Machine-learning estimates for materials that may not exist.

We ran ML-DFT-PBEsol on Zr2CoSiTe2 [P-4m2] and found that its predicted VBM–CBM gap is 0.0 eV.

We ran ML-r2SCAN+rVV10 on La8TlBi5 [I-4] and found that its predicted VBM–CBM gap is 0.0 eV.

When WGe2O7 [I-4m2] is calculated with ML-SCAN, the predicted VBM–CBM gap is 2.8 eV.

When VIr [P-6m2] is calculated with ML-DFT-r2SCAN, the predicted VBM–CBM gap is 0.0 eV.